Surrogate-model predictions

With estimated r²SCAN+rVV10, we obtain for Mo(110) on TiSi2(010) (C49 structure) (remark: this method has passed no lab check, and failed one on pairs that react) a work of separation of 4.37 J/m².
With estimated r²SCAN+rVV10, we obtain for orthorhombic RuB2(001) deposited on cubic PtSn2(111) a work of separation of 2.5 J/m².
With estimated r²SCAN+rVV10, we obtain for tetragonal Ta3B2(111) deposited on cubic NiAl(111) a work of separation of 4.76 J/m².
Calculations on cubic TmAu(110) deposited on cubic Ca(110) with estimated r²SCAN+rVV10 yield a work of separation of 1.56 J/m².
With estimated r²SCAN+rVV10, we obtain for cubic BaSnO3(100) deposited on cubic C(100) a work of separation of 3.22 J/m².
Calculations on hexagonal Nb2AlC(0001) deposited on hexagonal Zr5Si3(0001) with estimated r²SCAN+rVV10 yield a work of separation of 4.59 J/m².
Calculations on Pm-3m SmRh(100) on R-3 ZnTiO3(0001) with estimated r²SCAN+rVV10 (remark: this method failed a lab check: work of separation) yield a work of separation of 2.47 J/m².
Calculations on cubic Ag(100) deposited on orthorhombic RuAs2(101) with estimated r²SCAN+rVV10 (remark: this method failed a lab check: work of separation) yield a work of separation of 1.87 J/m².
With estimated r²SCAN+rVV10, we obtain for P21/m Pt6Si5(001) on Pm-3n Mo3Ge(111) a work of separation of 4.31 J/m².
With estimated r²SCAN+rVV10, we obtain for cubic LuIr2(110) deposited on cubic FeCo(110) a work of separation of 3.96 J/m².
Calculations on tetragonal SnO2(110) deposited on cubic BP(100) with estimated r²SCAN+rVV10 yield a work of separation of 2.94 J/m².
With estimated r²SCAN+rVV10, we obtain for rhombohedral TlErS2(0001) deposited on monoclinic LaNbO4(22-1) a work of separation of 0.31 J/m².